A fitted model's guesses for known or invented materials

We ran ML-r2SCAN+rVV10 on monolayer MoSSe (S side down) on TiTe2 and found that its unrelaxed work of separation W_sep is 0.28 J/m2.
We ran ML-r2SCAN+rVV10 on the palladium (111)/monolayer arsenene contact and found that its unrelaxed work of separation W_sep is 2.00 J/m2.
We ran ML-r2SCAN+rVV10 on the thallium (0001)/monolayer indium monoselenide contact and found that its unrelaxed work of separation W_sep is 0.40 J/m2.
When the gallium (010)/monolayer tin disulfide contact is calculated with ML-r2SCAN+rVV10, the unrelaxed work of separation W_sep is 5.67 J/m2.
When monolayer ZrSe3 on NbN(100) is calculated with ML-r2SCAN+rVV10, the unrelaxed work of separation W_sep is 2.18 J/m2.
When monolayer BiOBr on Cu(111) is calculated with ML-r2SCAN+rVV10, the unrelaxed work of separation W_sep is 0.43 J/m2.
When the tungsten (111)/monolayer tin monosulfide contact is calculated with ML-r2SCAN+rVV10, the unrelaxed work of separation W_sep is 4.13 J/m2.
We ran ML-r2SCAN+rVV10 on the tungsten (100)/monolayer bismuth selenide contact and found that its unrelaxed work of separation W_sep is 5.32 J/m2.
We ran ML-r2SCAN+rVV10 on the rhodium (110)/monolayer hafnium disulfide contact and found that its unrelaxed work of separation W_sep is 2.09 J/m2.
When the tantalum diselenide/monolayer tungsten diselenide contact is calculated with ML-r2SCAN+rVV10, the unrelaxed work of separation W_sep is 0.32 J/m2.
We ran ML-r2SCAN+rVV10 on monolayer PtTe2 on In(101) and found that its unrelaxed work of separation W_sep is 0.57 J/m2.
When monolayer HfS2 on Ru(11-20) is calculated with ML-r2SCAN+rVV10, the unrelaxed work of separation W_sep is 2.78 J/m2.